## monoclinic SnCrNaSe4 (space group Pm, no. 6), at 300 K
ML-r²SCAN+rVV10 results
isotopically pure lattice thermal conductivity: 3.04 W/(m K)